## a-SiO2/a-HfO2 interface with Ta–P oxide interlayer (cation ratio 50:50)
ML-r2SCAN meta-GGA results
remark: a learned potential made the glass; this method failed a lab check; the HfO2 is largely crystalline
threshold shift: -0.409 V

## amorphous SiO2/HfO2 with an oxide layer of 75% Mg and 25% Al
ML-r2SCAN meta-GGA results
remark: a learned potential made the glass; this method failed a lab check; the HfO2 is largely crystalline
threshold shift: -0.254 V

## amorphous SiO2/HfO2 with an oxide layer of B, at 3.6×10¹⁴ cations/cm²
ML-r2SCAN meta-GGA results
remark: a learned potential made the glass; this method failed a lab check; the HfO2 is largely crystalline
threshold shift: -0.140 V

## a-SiO2/a-HfO2 interface with Tb–Ca oxide interlayer (cation ratio 75:25)
ML-r2SCAN meta-GGA results
remark: a learned potential made the glass; this method failed a lab check; the HfO2 is largely crystalline
threshold shift: -0.559 V

## a-SiO2/a-HfO2 interface with V–Sn oxide interlayer (cation ratio 75:25)
ML-r2SCAN meta-GGA results
remark: a learned potential made the glass; this method failed a lab check; the HfO2 is largely crystalline
threshold shift: -0.178 V

## a-SiO2/a-HfO2 interface with Ac–Rb oxide interlayer (cation ratio 75:25)
ML-r2SCAN meta-GGA results
remark: a learned potential made the glass; this method failed a lab check; the HfO2 is largely crystalline
threshold shift: -0.961 V

## amorphous SiO2/HfO2 with an oxide layer of 50% Sc and 50% Ta, at 10.9×10¹⁴ cations/cm²
ML-r2SCAN meta-GGA results
remark: a learned potential made the glass; this method failed a lab check; the HfO2 is largely crystalline
threshold shift: -0.094 V

## amorphous SiO2/HfO2 with a dipole layer of V oxide
ML-r2SCAN meta-GGA results
remark: a learned potential made the glass; this method failed a lab check; the HfO2 is largely crystalline
threshold shift: -0.233 V

## a-SiO2/a-HfO2 interface with Al–Mo oxide interlayer (cation ratio 75:25)
ML-r2SCAN meta-GGA results
remark: a learned potential made the glass; this method failed a lab check; the HfO2 is largely crystalline
threshold shift: 0.130 V

## amorphous SiO2/HfO2 with an oxide layer of 75% Ac and 25% Be
ML-r2SCAN meta-GGA results
remark: a learned potential made the glass; this method failed a lab check; the HfO2 is largely crystalline
threshold shift: -0.493 V

## a-SiO2/a-HfO2 interface with B–Sr oxide interlayer (cation ratio 50:50)
ML-r2SCAN meta-GGA results
remark: a learned potential made the glass; this method failed a lab check; the HfO2 is largely crystalline
threshold shift: -0.783 V

## a-SiO2/a-HfO2 interface with Lu–Ta oxide interlayer (cation ratio 75:25)
ML-r2SCAN meta-GGA results
remark: a learned potential made the glass; this method failed a lab check; the HfO2 is largely crystalline
threshold shift: -0.140 V

## a-SiO2/a-HfO2 interface with Mo–Sc oxide interlayer (cation ratio 75:25)
ML-r2SCAN meta-GGA results
remark: a learned potential made the glass; this method failed a lab check; the HfO2 is largely crystalline
threshold shift: -0.197 V

## amorphous SiO2/HfO2 with an oxide layer of 50% Ta and 50% Te
ML-r2SCAN meta-GGA results
remark: a learned potential made the glass; this method failed a lab check; the HfO2 is largely crystalline
threshold shift: -0.670 V

## a-SiO2/a-HfO2 interface with Ba–Nd oxide interlayer (cation ratio 50:50)
ML-r2SCAN meta-GGA results
remark: a learned potential made the glass; this method failed a lab check; the HfO2 is largely crystalline
threshold shift: -1.039 V

## amorphous SiO2/HfO2 with an oxide layer of 75% Mg and 25% Eu
ML-r2SCAN meta-GGA results
remark: a learned potential made the glass; this method failed a lab check; the HfO2 is largely crystalline
threshold shift: -0.367 V

## amorphous SiO2/HfO2 interface with 3.6×10¹⁴ radium atoms per cm² added as an oxide layer
ML-r2SCAN meta-GGA results
remark: a learned potential made the glass; this method failed a lab check; the HfO2 is largely crystalline
threshold shift: -1.120 V

## a-SiO2/a-HfO2 interface with Ho–Ti oxide interlayer (cation ratio 75:25)
ML-r2SCAN meta-GGA results
remark: a learned potential made the glass; this method failed a lab check; the HfO2 is largely crystalline
threshold shift: -0.246 V

## a-SiO2/a-HfO2 interface with Hg–Mo oxide interlayer (cation ratio 50:50)
ML-r2SCAN meta-GGA results
remark: a learned potential made the glass; this method failed a lab check; the HfO2 is largely crystalline
threshold shift: -0.660 V

## a-SiO2/a-HfO2 interface with Be–U oxide interlayer (cation ratio 75:25)
ML-r2SCAN meta-GGA results
remark: a learned potential made the glass; this method failed a lab check; the HfO2 is largely crystalline
threshold shift: 0.041 V

## a-SiO2/a-HfO2 interface with V–Ho oxide interlayer (cation ratio 75:25)
ML-r2SCAN meta-GGA results
remark: a learned potential made the glass; this method failed a lab check; the HfO2 is largely crystalline
threshold shift: -0.195 V

## a-SiO2/a-HfO2 interface with Po–Ti oxide interlayer (cation ratio 50:50)
ML-r2SCAN meta-GGA results
remark: a learned potential made the glass; this method failed a lab check; the HfO2 is largely crystalline
threshold shift: -0.741 V

## a-SiO2/a-HfO2 interface with Hg–Sr oxide interlayer (cation ratio 50:50)
ML-r2SCAN meta-GGA results
remark: a learned potential made the glass; this method failed a lab check; the HfO2 is largely crystalline
threshold shift: -1.068 V

## a-SiO2/a-HfO2 interface with Nb–Sc oxide interlayer (cation ratio 50:50)
ML-r2SCAN meta-GGA results
remark: a learned potential made the glass; this method failed a lab check; the HfO2 is largely crystalline
threshold shift: -0.110 V

## a-SiO2/a-HfO2 interface with Tc–Y oxide interlayer (cation ratio 50:50, total cation dose 3.6×10¹⁴ cm⁻²)
ML-r2SCAN meta-GGA results
remark: a learned potential made the glass; this method failed a lab check; the HfO2 is largely crystalline
threshold shift: -0.296 V

## a-SiO2/a-HfO2 interface with Ti–Sr oxide interlayer (cation ratio 75:25)
ML-r2SCAN meta-GGA results
remark: a learned potential made the glass; this method failed a lab check; the HfO2 is largely crystalline
threshold shift: -0.395 V

## a-SiO2/a-HfO2 interface with Ge–Yb oxide interlayer (cation ratio 50:50)
ML-r2SCAN meta-GGA results
remark: a learned potential made the glass; this method failed a lab check; the HfO2 is largely crystalline
threshold shift: -0.124 V

## a-SiO2/a-HfO2 interface with In–Ag oxide interlayer (cation ratio 75:25)
ML-r2SCAN meta-GGA results
remark: a learned potential made the glass; this method failed a lab check; the HfO2 is largely crystalline
threshold shift: -0.479 V

## a-SiO2/a-HfO2 interface with Lu–B oxide interlayer (cation ratio 75:25)
ML-r2SCAN meta-GGA results
remark: a learned potential made the glass; this method failed a lab check; the HfO2 is largely crystalline
threshold shift: -0.204 V

## amorphous SiO2/HfO2 with an oxide layer of 50% C and 50% Sn
ML-r2SCAN meta-GGA results
remark: a learned potential made the glass; this method failed a lab check; the HfO2 is largely crystalline
threshold shift: -0.235 V

## a-SiO2/a-HfO2 interface with V–Nb oxide interlayer (cation ratio 75:25)
ML-r2SCAN meta-GGA results
remark: a learned potential made the glass; this method failed a lab check; the HfO2 is largely crystalline
threshold shift: -0.245 V

## a-SiO2/a-HfO2 interface with Th–Ti oxide interlayer (cation ratio 50:50)
ML-r2SCAN meta-GGA results
remark: a learned potential made the glass; this method failed a lab check; the HfO2 is largely crystalline
threshold shift: -0.218 V